Rough figures, taken from calculations and perturbed at random

compound, symmetry, case, theory, remark, result
diamond cubic Si, -, Bi–Cl defect pair (Bi_{Si}–Clᵢ), approximate HSE06 hybrid DFT, Bi_Si–Cl_i(+2) is lower with its parts further apart, binding energy (positive if they attract) (Bi_Si(+1) + Cl_i(+1) → Bi_Si–Cl_i(+2)) -0.52 eV
monoclinic HfO2, P21/c, Ca on Hf's site next to a vacancy of O, approximate HSE06 hybrid DFT, -, binding energy (positive if they attract) (Ca_Hf(-2) + v_O(+2) → Ca_Hf–v_O(0)) 2.02 eV
α-Al₂O₃, -, N–Cu defect pair (N_{O}–Cuᵢ), approximate HSE06 hybrid DFT, -, binding energy (positive if they attract) (N_O(0) + Cu_i(+2) → N_O–Cu_i(+2)) 0.93 eV
4H-SiC, -, Sc–vacancy defect pair (Sc_{Si}–V_{Si}), approximate HSE06 hybrid DFT, Sc_Si–v_Si(-2) can rearrange into a lower defect; Sc_Si–v_Si can rearrange into a lower defect; v_Si can rearrange into a lower defect, binding energy (positive if they attract) (Sc_Si(-1) + v_Si(-1) → Sc_Si–v_Si(-2)) -0.6 eV
wurtzite AlN, P63mc, Be on Al's site next to C on N's site, approximate HSE06 hybrid DFT, Be_Al–C_N(+4) may not be converged; C_N(+4) may not be converged, binding energy (positive if they attract) (Be_Al(0) + C_N(+4) → Be_Al–C_N(+4)) 3.65 eV